About these data: all values are estimated by a machine-learned model of the named method and are neither calculated nor measured. Some random noise has been added.

Property: neutral-pair binding energy; system: Sc at a site normally held by Si immediately neighbouring a single Li interstitial in SiGe; ML-HSE06 value: 0.8 eV.
Estimated defect binding energy (pair and separate parts all uncharged, positive means bound) for a pair of adjacent defects in SiGe comprising Pd occupying one Si site and substitutional C on the Ge site (ML-HSE06): about 0.7 eV.
For the W_i defect at the SiGe(001) face beneath a layer of Pt3Si (remark: an idealized interface), the dopant segregation energy at the ML-r2SCAN level of theory is -3.2 eV.
ML-HSE06 predicts the pairing energy (isolated neutral defects minus neutral pair, positive if bound) for the first-neighbour pair formed by Mo at an interstitial site and a single P atom replacing Sn in SnO to be about 0.5 eV.
Method: ML-HSE06; property: defect-pair binding energy (all species neutral, positive for attraction); structure: the C_Si substitutional defect immediately neighbouring a single Ta interstitial in SiGe (F-43m); value: about 0.5 eV.
The predicted sequential binding energy (energy with which the preformed neutral cluster holds one further neutral interstitial) for a vacant site bordered by two Ge in substitutional positions in Si after capturing one C atom in an interstitial position, using ML-HSE06, is 5.84 eV.
If you need the separation energy per unit area (after relaxation, impurity kept on the side that minimizes the energy) for the W(110)/bixbyite-type Sc2O3(110) interface with Cr at a coverage of 2/3 ML (remark: this method failed a lab check: a work of adhesion's change between two substrates), ML-r2SCAN+rVV10 gives 2.59 J/m².
ML-r2SCAN predicts the dopant segregation energy (best interface site relative to the semiconductor interior, negative if the interface is preferred) for one Li atom in an interstitial position at the SiGe(110) face beneath a layer of TaSi2 (CrSi2 type) (remark: an idealized interface) to be -1.1 eV.
Density functional theory with ML-r2SCAN puts the relaxed work of adhesion for the Rh(001)/SiO2(0001) (quartz structure) interface after the addition of 0.60 ML of F (remark: not checked against measurements) at 0.14 J/m².
[ML-r2SCAN] The interface segregation energy (lowest-energy interface site minus semiconductor bulk site) for interstitial Pd at an interface site in the amorphous PrYO3/Ge(001) stack (remark: an idealized interface; a learned potential made the glass) is -0.9 eV.
